Calculated results with some random noise added

crystal  space group  system  method  remark  result
2H-MoS2  -  nearest-neighbor W_Mo–H_i pair  approximate HSE06 hybrid DFT  -  binding energy (positive if they attract) (W_Mo(0) + H_i(0) → W_Mo–H_i(0)) 0.39 eV
zinc-blende GaAs  F-43m  Mg on Ga's site next to Sn on Ga's site  approximate HSE06 hybrid DFT  -  binding energy (positive if they attract) (Fermi level at the conduction band's bottom) 0.04 eV
rutile TiO2  P42/mnm  F on O's site next to Nb on Ti's site  approximate HSE06 hybrid DFT  sensitive to the host's soft mode  binding energy (positive if they attract) (between neutral defects) 0.02 eV
monoclinic HfO2  P21/c, No. 14  nearest-neighbor N_O–Ta_Hf pair  approximate HSE06 hybrid DFT  the host may rearrange around N_O–Ta_Hf(+5)  binding energy (positive if they attract) (N_O(+4) + Ta_Hf(+1) → N_O–Ta_Hf(+5)) -0.98 eV
low quartz (SiO2)  -  nearest-neighbor Mg_Si–P_Si pair  approximate HSE06 hybrid DFT  the host may rearrange around Mg_Si–P_Si(+2); the host may rearrange around Mg_Si(+1); a lower state of Mg_Si(+1) may be missing  binding energy (positive if they attract) (Mg_Si(+1) + P_Si(+1) → Mg_Si–P_Si(+2)) 0.86 eV
4H-SiC  -  nearest-neighbor H_i–O_i pair  approximate HSE06 hybrid DFT  -  binding energy (positive if they attract) (between neutral defects) 1.65 eV
B3 AlAs  -  nearest-neighbor Si_Al–Si_Al pair  approximate HSE06 hybrid DFT  -  binding energy (positive if they attract) (Si_Al(+1) + Si_Al(+1) → Si_Al–Si_Al(+2)) -0.03 eV
monoclinic ZrO2  P21/c  Ta on Zr's site next to interstitial H  approximate HSE06 hybrid DFT  -  binding energy (positive if they attract) (Fermi level at mid-gap) 0.1 eV
hafnon (HfSiO4)  -  nearest-neighbor Al_Si–V_O pair  approximate HSE06 hybrid DFT  -  binding energy (positive if they attract) (Al_Si(0) + v_O(+2) → Al_Si–v_O(+2)) 0.84 eV
beta-Ga2O3  C2/m, No. 12  nearest-neighbor Be_Ga–V_O pair  approximate HSE06 hybrid DFT  -  binding energy (positive if they attract) (Be_Ga(-1) + v_O(0) → Be_Ga–v_O(-1)) 0.38 eV
zincite (ZnO)  -  nearest-neighbor In_Zn–Sn_Zn pair  approximate HSE06 hybrid DFT  -  binding energy (positive if they attract) (In_Zn(+1) + Sn_Zn(+2) → In_Zn–Sn_Zn(+3)) -1.04 eV
ZnGaInO4  P2/m, No. 10  nearest-neighbor Ga_Zn–Li_Zn pair, atomically ordered alloy  approximate HSE06 hybrid DFT  -  binding energy (positive if they attract) (Fermi level at the valence band's top) -0.28 eV
bromellite (BeO)  -  nearest-neighbor B_Be–V_O pair  approximate HSE06 hybrid DFT  B_Be–v_O can rearrange into a lower defect  binding energy (positive if they attract) (B_Be(-1) + v_O(0) → B_Be–v_O(-1)) 1.33 eV
diamond cubic Si  Fd-3m  Sb on Si's site next to Sn on Si's site  approximate HSE06 hybrid DFT  -  binding energy (positive if they attract) (between neutral defects) -0.14 eV
zinc-blende CdTe  -  nearest-neighbor In_Cd–H_i pair  approximate HSE06 hybrid DFT  -  binding energy (positive if they attract) (Fermi level at the conduction band's bottom) 0.84 eV
cubic Y2O3  -  nearest-neighbor N_O–V_Y pair  approximate HSE06 hybrid DFT  N_O–v_Y(-4) may not be converged  binding energy (positive if they attract) (N_O(-1) + v_Y(-3) → N_O–v_Y(-4)) -1.43 eV
beta-Si3N4  -  nearest-neighbor Ge_Si–P_Si pair  approximate HSE06 hybrid DFT  -  binding energy (positive if they attract) (Ge_Si(0) + P_Si(-1) → Ge_Si–P_Si(-1)) -0.05 eV
α-GaN  -  nearest-neighbor Sc_Ga–Ga_i pair  approximate HSE06 hybrid DFT  Sc_Ga–Ga_i(+3) has rearranged away from the named sites  binding energy (positive if they attract) (Sc_Ga(0) + Ga_i(+3) → Sc_Ga–Ga_i(+3)) 1.41 eV
bixbyite In2O3  Ia-3, No. 206  nearest-neighbor C_O–Mo_In pair  approximate HSE06 hybrid DFT  C_O–Mo_In(+6) has rearranged away from the named sites; C_O–Mo_In(+6) may not be converged; the host may rearrange around C_O–Mo_In(+6); the host may rearrange around C_O(+4); a level of C_O–Mo_In may be missing  binding energy (positive if they attract) (C_O(+4) + Mo_In(+2) → C_O–Mo_In(+6)) -2.89 eV
zinc-blende GaP  F-43m, No. 216  nearest-neighbor N_P–V_Ga pair  approximate HSE06 hybrid DFT  N_P–v_Ga can rearrange into a lower defect; v_Ga can rearrange into a lower defect  binding energy (positive if they attract) (N_P(0) + v_Ga(-3) → N_P–v_Ga(-3)) 0.44 eV
sinoite (Si2N2O)  -  nearest-neighbor V_N–V_Si pair  approximate HSE06 hybrid DFT  v_N–v_Si can rearrange into a lower defect; v_N(0) can rearrange into a lower defect; v_N can rearrange into a lower defect; v_Si can rearrange into a lower defect  binding energy (positive if they attract) (between neutral defects) 4.79 eV
alpha-quartz GeO2  -  nearest-neighbor F_O–Hf_Ge pair  approximate HSE06 hybrid DFT  -  binding energy (positive if they attract) (F_O(+1) + Hf_Ge(0) → F_O–Hf_Ge(+1)) 0.37 eV
theta-Al2O3  C2/m, No. 12  nearest-neighbor N_O–Si_Al pair  approximate HSE06 hybrid DFT  -  binding energy (positive if they attract) (N_O(+1) + Si_Al(+1) → N_O–Si_Al(+2)) -0.81 eV
2H-WSe2  P63/mmc, No. 194  nearest-neighbor V_Se–H_i pair  approximate HSE06 hybrid DFT  -  binding energy (positive if they attract) (v_Se(-1) + H_i(+1) → v_Se–H_i(0)) 1.73 eV